Estimated by a model fitted to DFT

Calculations on magnesium substituting for gallium next to niobium substituting for gallium in gallium(III) nitride with ML-hybrid DFT (HSE06) yield an E_bind for Mg_Ga⁻¹ + Nb_Ga⁺¹ -> (Mg_Ga-Nb_Ga)⁰ (energy released on pairing) of 0.63 eV.
Calculations on a substitutional germanium dopant next to a substitutional palladium dopant in elemental silicon with ML-hybrid DFT (HSE06) yield an E_bind for Ge_Si⁰ + Pd_Si⁺¹ -> (Ge_Si-Pd_Si)⁺¹ (energy released on pairing) of 0.07 eV.
With ML-hybrid DFT (HSE06), we obtain for Fe on In's site next to interstitial F in bixbyite In2O3 in Ia-3 an E_bind for Fermi level at the host's own trapped hole's level (energy released on pairing) of 0.13 eV.
Calculations on Li on Hf's site next to Lu on Hf's site in monoclinic HfO2 in P21/c with ML-estimated hybrid DFT (HSE06) yield an E_bind for Fermi level at the host's own trapped hole's level (energy released on pairing) of 0.83 eV.
With ML-hybrid DFT (HSE06), we obtain for N on Ge's site next to interstitial N in diamond-cubic Ge in Fd-3m an E_bind for N_Ge⁰ + N_i⁰ -> (N_Ge-N_i)⁰ (energy released on pairing) of 2.08 eV.
Calculations on boron substituting for lanthanum next to zinc substituting for lanthanum in hexagonal lanthanum(III) oxide in P-3m1 with ML-estimated hybrid DFT (HSE06) yield an E_bind for B_La⁺¹ + Zn_La⁺¹ -> (B_La-Zn_La)⁺² (energy released on pairing) of 0.77 eV.
With ML-estimated hybrid DFT (HSE06), we obtain for molybdenum substituting for tungsten next to yttrium substituting for tungsten in 2H-tungsten disulphide in P63/mmc an E_bind for Mo_W⁰ + Y_W⁻¹ -> (Mo_W-Y_W)⁻¹ (energy released on pairing) of -0.09 eV.
With ML-predicted hybrid DFT (HSE06), we obtain for chlorine substituting for sulfur next to gallium substituting for molybdenum in 2H-molybdenum(IV) sulfide an E_bind for neutral defects (energy released on pairing) of 1.77 eV.
With estimated hybrid DFT (HSE06), we obtain for arsenic substituting for indium next to boron substituting for indium in indium(III) phosphide an E_bind for As_In⁺² + B_In⁰ -> (As_In-B_In)⁺² (energy released on pairing) of 0.03 eV.
Calculations on nitrogen substituting for silicon next to sulfur substituting for carbon in beta-carborundum with ML-hybrid DFT (HSE06) yield an E_bind for N_Si⁺¹ + S_C⁺² -> (N_Si-S_C)⁺³ (energy released on pairing) of -0.65 eV.
With ML-estimated hybrid DFT (HSE06), we obtain for carbon substituting for oxygen next to germanium substituting for strontium in antiferrodistortive strontium titanium oxide an E_bind for C_O⁺⁴ + Ge_Sr⁰ -> (C_O-Ge_Sr)⁺⁴ (energy released on pairing) of 1.75 eV.
Calculations on zirconium substituting for silicon next to a carbon interstitial defect in alpha-quartz silicon dioxide in P3221 with surrogate hybrid DFT (HSE06) yield an E_bind for Zr_Si⁰ + C_i⁻² -> (Zr_Si-C_i)⁻² (energy released on pairing) of 1.37 eV.
With estimated hybrid DFT (HSE06), we obtain for silicon substituting for arsenic next to tantalum substituting for gallium in gallium(III) arsenide an E_bind for Si_As⁻¹ + Ta_Ga⁺² -> (Si_As-Ta_Ga)⁺¹ (energy released on pairing) of 0.81 eV.
With surrogate hybrid DFT (HSE06), we obtain for silicon substituting for oxygen next to tantalum substituting for zirconium in monoclinic zirconium oxide an E_bind for Si_O⁰ + Ta_Zr⁺¹ -> (Si_O-Ta_Zr)⁺¹ (energy released on pairing) of 0.58 eV.
Calculations on P on Al's site next to Zr on Al's site in α-Al2O3 in R-3c with surrogate hybrid DFT (HSE06) yield an E_bind for P_Al⁻⁴ + Zr_Al⁻¹ -> (P_Al-Zr_Al)⁻⁵ (energy released on pairing) of 1.99 eV.
With estimated hybrid DFT (HSE06), we obtain for hafnium substituting for silicon next to a carbon interstitial defect in β-trisilicon tetranitride in P63/m an E_bind for Hf_Si⁰ + C_i⁰ -> (Hf_Si-C_i)⁰ (energy released on pairing) of 0.77 eV.